Task: estimate the ML-r²SCAN+rVV10 with HSE06 band edges result for cubic cobalt monosilicide (110)/cubic zinc selenide (110) (remark: this method failed a lab check).
Answer: electron barrier 0.8 eV

Task: estimate the ML-HSE06 with spin–orbit coupling result for Hg₀.₁₂₅Zn₀.₄₃₇₅Cd₀.₄₃₇₅S₀.₄₃₇₅Te₀.₅₆₂₅/In₀.₅Al₀.₅As₀.₀₆₂₅P₀.₉₃₇₅, strained to In₀.₅Al₀.₅As₀.₀₆₂₅P₀.₉₃₇₅ (001) (remark: this method failed a lab check).
Answer: electron barrier from the first layer into the second 0.4 eV

Task: estimate the ML-r²SCAN result for HgAl₄P₄Se (space group I-4).
Answer: shear modulus 42 GPa

Task: estimate the ML-r²SCAN on a learned potential's paths result for migration of the O vacancy in Ba₂DyGd₃O₇ (space group Pmmm) (path: the easiest).
Answer: migration barrier 1.4 eV

Q: What does an ML model of the study of a defect (r²SCAN+rVV10, against HSE06's band edges) give for N on S's site in HgZn2Be2S5 (space group C2) (remark: further charges may be stable)?
A: The defect's formation energy in mid-gap, under the growth that favours it is 2.4 eV.

Q: What does ML-r²SCAN give for the interface between crystalline HfMoC₂ and amorphous zirconia, with 2 interfacial O atoms per nm² (remark: a learned potential made the glass; this method failed a lab check)?
A: The effective work function is 3.7 eV.

Q: What does ML-r²SCAN give for Lu₃CuSiSe₇(11-20) surface (space group P6₃)?
A: The surface energy is 0.7 J/m².

Q: What does ML-r²SCAN+rVV10 give for the 1L-PbI₂/silver(100) interface?
A: The unrelaxed work of separation is 0.4 J/m².

Q: What does ML-r²SCAN+rVV10 give for YAsO₃ (space group R3m)?
A: The bulk modulus is 74 GPa.

Task: estimate the ML-r²SCAN+rVV10 result for SO2(NO3)2 (space group P21/c) (remark: without LO-TO splitting).
Answer: highest zone-center phonon frequency 1879 cm⁻¹

Task: estimate the ML-BEEF-vdW, on RPBE's structures result for MgHgSe₂(102) surface (space group I-42d).
Answer: adsorption energy of Cl by BEEF-vdW 0.0 eV

Q: What does ML-GGA-PBEsol give for Ti4Nb4Ir (space group I4/mmm)?
A: The bulk modulus is 164 GPa.

Q: What does ML-r²SCAN+rVV10 with HSE06 band edges give for Ir(111) on KCl(110) (rock salt structure)?
A: The electron barrier is 3.3 eV.

Task: estimate the ML-r²SCAN+rVV10 with HSE06 band edges result for I4/mcm Ta2B(101) on P-31m CaSb2O6(11-20) (remark: this method failed a lab check).
Answer: electron barrier 0.5 eV

Task: estimate the ML-HSE06, on the structure from r²SCAN+U result for VSi₂O₆ (space group Pbca).
Answer: electronic permittivity 3.3

Q: What does ML-r²SCAN give for a-SiO₂/(Dy,Lu)Ox/a-HfO₂ (Dy:Lu = 50:50 in the interlayer) (remark: a learned potential made the glass; this method failed a lab check; the HfO2 is largely crystalline)?
A: The threshold shift is -0.31 V.

Task: estimate the ML-r²SCAN+rVV10 with HSE06 band edges result for trigonal SrZn₂As₂(0001) deposited on orthorhombic magnesium dititanate (001).
Answer: valence offset (film less substrate) 3.3 eV

Task: estimate the ML-r²SCAN result for Li₃UF₆ (space group P2₁/m) (temp. 300 K).
Answer: isotopically pure lattice thermal conductivity 2.1 W/(m K)

Q: What does ML-r²SCAN give for the interface between crystalline Ti₃Tl and amorphous alumina (remark: a learned potential made the glass)?
A: The unrelaxed work of separation is 3.0 J/m².

Q: What does ML-r²SCAN+rVV10 give for amorphous C82Sn18 at 2.417 g/cm³ (remark: a learned potential made the glass)?
A: The Young's modulus is 195 GPa.

Task: estimate the ML model of a dielectric-dependent hybrid with spin–orbit coupling result for silver antimonate/K₀.₅Ag₀.₅NbO₃, strained to YInO₃ (001) (remark: this method failed a lab check).
Answer: electron barrier from the first layer into the second 1.4 eV

Task: estimate the ML-r²SCAN+rVV10 result for a film of cubic Ni₃Ge(110) on cubic Cu₃VS₄(110) (remark: this method failed a lab check).
Answer: work of separation 2.4 J/m²

Task: estimate the ML-r²SCAN result for Sr₂CeTaO₆ (space group C2/m).
Answer: shear modulus 51 GPa

Q: What does ML-HSE give for BaYScO₄ (space group Pca2₁)?
A: The static dielectric constant is 21.

Q: What does ML-r²SCAN give for CaPdHg₅(111) surface (space group P4/mmm)?
A: The work function is 3.7 eV.

Q: What does an ML model of the study of adsorption in HSE06+D4 (starting from r²SCAN's structures) give for Pt₈Zn₂Al(51-1) surface (space group C2/m)?
A: The adsorption energy of S by HSE06+D4 is -1.8 eV.

Task: estimate the ML-r²SCAN+rVV10 result for tungsten(110)/sodium chloride (001) (remark: this method failed a lab check).
Answer: work of separation 0.4 J/m²

Task: estimate the ML-r²SCAN+U result for Bi2CuVO7 (space group P-1) (remark: without LO-TO splitting).
Answer: highest zone-center phonon frequency 832 cm⁻¹

Task: estimate the ML model of a dielectric-dependent hybrid with spin–orbit coupling result for K0.5Na0.5SbO3/K0.5Na0.5NbO3 on SrHf0.25Ge0.75O3(001) (remark: this method failed a lab check).
Answer: hole barrier from the first layer into the second -0.6 eV

Task: estimate the ML-r²SCAN result for the IrSn₂/InGaP₂(110) interface.
Answer: interface energy 0.8 J/m²

Q: What does ML-r²SCAN+rVV10 with HSE06 band edges give for monolayer Bi2Te3 on Tl(10-10) (remark: this method failed a lab check)?
A: The electron barrier is -0.8 eV.

Q: What does ML-r²SCAN+rVV10 give for antimony(0001)/lanthanum oxide (0001) (remark: this method failed a lab check)?
A: The work of separation is 0.3 J/m².